Rough figures, taken from calculations and perturbed at random

Crystal, Symmetry, Case, Theory, Remark, Result
baddeleyite-type hafnium(IV) oxide, -, Al_Hf-N_O associate, approximate HSE06, -, binding energy (positive if they attract) (Al_Hf(-1) + N_O(-1) → Al_Hf–N_O(-2)) -0.04 eV
4H-carborundum, P63mc, defect pair of a C antisite on the Si site and vanadium at the Si position, approximate HSE06, -, binding energy (positive if they attract) (between neutral defects) 0.17 eV
wurtzite GaN, P63mc, Si on Ga's site next to interstitial N, approximate HSE06, -, binding energy (positive if they attract) (Fermi level at the conduction band's bottom) 1.23 eV
bixbyite In2O3, Ia-3, Mg on In's site next to Sn on In's site, approximate HSE06, -, binding energy (positive if they attract) (Mg_In(0) + Sn_In(+1) → Mg_In–Sn_In(+1)) 0.15 eV
zinc blende gallium monoarsenide, F-43m, In_Ga-Si_As associate, approximate HSE06, -, binding energy (positive if they attract) (Fermi level at the conduction band's bottom) -0.13 eV
cubic boron nitride, -, Mg_B-v_B associate, approximate HSE06, Mg_B–v_B(0) can rearrange into a lower defect; Mg_B–v_B can rearrange into a lower defect, binding energy (positive if they attract) (Mg_B(0) + v_B(0) → Mg_B–v_B(0)) 1.57 eV
anatase titanium(IV) oxide, -, N_O-N_O associate, approximate HSE06, a level of N_O–N_O may be missing, binding energy (positive if they attract) (Fermi level at the conduction band's bottom) -0.1 eV
hafnium zirconate, Pc, "La_Zr-H_i associate, an ordered alloy", approximate HSE06, -, binding energy (positive if they attract) (La_Zr(-1) + H_i(+1) → La_Zr–H_i(0)) -0.1 eV
wurtzite ZnO, P63mc, In on Zn's site next to Si on Zn's site, approximate HSE06, -, binding energy (positive if they attract) (Fermi level at the conduction band's bottom) -0.8 eV
α-quartz silicon(IV) oxide, P3221, Sn_Si-Cu_i associate, approximate HSE06, -, binding energy (positive if they attract) (Sn_Si(0) + Cu_i(+1) → Sn_Si–Cu_i(+1)) 0.47 eV
diamond cubic elemental silicon, Fd-3m, C_Si-Pt_Si associate, approximate HSE06, -, binding energy (positive if they attract) (Fermi level at the conduction band's bottom) 0.79 eV
indium gallium zinc oxide, P2/m, "Li_Zn-v_In associate, an ordered alloy", approximate HSE06, Li_Zn–v_In can rearrange into a lower defect, binding energy (positive if they attract) (Li_Zn(-1) + v_In(-2) → Li_Zn–v_In(-3)) -0.27 eV
cuprite red copper oxide, -, Zn_Cu-H_i associate, approximate HSE06, -, binding energy (positive if they attract) (Zn_Cu(+1) + H_i(+1) → Zn_Cu–H_i(+2)) -0.47 eV
cubic Y2O3, Ia-3, vacancy of O next to a vacancy of O, approximate HSE06, -, binding energy (positive if they attract) (v_O(-1) + v_O(0) → v_O–v_O(-1)) 0.06 eV
α-Al2O3, R-3c, C on O's site next to Ga on Al's site, approximate HSE06, C_O–Ga_Al(+6) may not be converged; C_O(+6) may not be converged, binding energy (positive if they attract) (C_O(+6) + Ga_Al(0) → C_O–Ga_Al(+6)) 0.31 eV
rhombohedral perovskite lanthanum aluminium oxide, -, Mg_Al-v_Al associate, approximate HSE06, -, binding energy (positive if they attract) (Mg_Al(-1) + v_Al(-3) → Mg_Al–v_Al(-4)) -0.39 eV
C, Fd-3m, Be on C's site next to N on C's site, approximate HSE06, -, binding energy (positive if they attract) (Fermi level at the conduction band's bottom) 1.94 eV
2H-WSe2, P63/mmc, vacancy of Se next to a vacancy of W, approximate HSE06, the host may rearrange around v_Se–v_W(-2), binding energy (positive if they attract) (v_Se(0) + v_W(-2) → v_Se–v_W(-2)) 2.05 eV
hexagonal germanium(IV) oxide, -, v_O-v_O associate, approximate HSE06, v_O–v_O(+4) may not be converged, binding energy (positive if they attract) (Fermi level at the host's own trapped hole's level) -0.21 eV
m-zirconium(IV) oxide, -, Sc_Zr-Y_Zr associate, approximate HSE06, the host may rearrange around Sc_Zr–Y_Zr(0), binding energy (positive if they attract) (Sc_Zr(0) + Y_Zr(0) → Sc_Zr–Y_Zr(0)) 1.62 eV
cubic zinc monosulfide, -, v_S-v_S associate, approximate HSE06, -, binding energy (positive if they attract) (v_S(0) + v_S(+2) → v_S–v_S(+2)) 0.21 eV
wurtzite AlN, P63mc, C on N's site next to Zn on Al's site, approximate HSE06, -, binding energy (positive if they attract) (C_N(-1) + Zn_Al(-1) → C_N–Zn_Al(-2)) -0.49 eV
zinc-blende InP, F-43m, O on P's site next to a vacancy of P, approximate HSE06, the host may rearrange around O_P–v_P(0), binding energy (positive if they attract) (O_P(+1) + v_P(-1) → O_P–v_P(0)) 1.19 eV
sphalerite-type cadmium(II) telluride, -, As_Te-v_Te associate, approximate HSE06, -, binding energy (positive if they attract) (As_Te(-1) + v_Te(+2) → As_Te–v_Te(+1)) 0.18 eV
rutile tin(IV) oxide, -, Ta_Sn-Zn_Sn associate, approximate HSE06, -, binding energy (positive if they attract) (between neutral defects) 2.58 eV
A-type lanthanum sesquioxide, -, Al_La-N_O associate, approximate HSE06, the host may rearrange around N_O(+2), binding energy (positive if they attract) (Al_La(0) + N_O(+2) → Al_La–N_O(+2)) 0.88 eV
diamond-cubic germanium, Fd-3m, As_Ge-Sb_Ge associate, approximate HSE06, -, binding energy (positive if they attract) (As_Ge(+1) + Sb_Ge(+1) → As_Ge–Sb_Ge(+2)) -0.68 eV
cubic scandium sesquioxide, Ia-3, Zr_Sc-Zr_Sc associate, approximate HSE06, -, binding energy (positive if they attract) (between neutral defects) 0.93 eV
2H-moly disulfide, P63/mmc, Se_S-H_i associate, approximate HSE06, -, binding energy (positive if they attract) (between neutral defects) 0.08 eV
HfSiO4, I41/amd, Al on Si's site next to Al on Si's site, approximate HSE06, -, binding energy (positive if they attract) (Al_Si(-1) + Al_Si(-1) → Al_Si–Al_Si(-2)) -0.55 eV
zinc-blende GaP, F-43m, Cd on Ga's site next to O on P's site, approximate HSE06, -, binding energy (positive if they attract) (between neutral defects) 2.78 eV